Estimates, from a fitted model

# ML-estimated enthalpy of formation [eV/atom]; ML-estimated Debye temperature [K]; ML-estimated modulus of rigidity [GPa]; ML-estimated thermal conductivity [W/mK]
KZn₂PH₂O₆, -1.98 355 22 1.47
Cs₈Nb₆O₁₉, -2.65 216 15 1.25
molybdenum tetrabromide, -0.68 139 8 1.77
RbCrO2 (space group R-3m), -2.09 470 71 3.79
FeH3, 0.08 734 90 17.3
EuGePSe4, -0.87 190 16 1.04
silver tellurate, -0.75 210 17 1.51
AlCd2SbF4, -2.26 247 24 1.98
TeS2, 0.00 177 12 1.79
LaAl₁.₁Ni₃.₉, -0.49 370 56 20.8
Mg₃Ge₂, -0.28 402 37 3.39
SeCl2, -0.34 137 5.5 1.40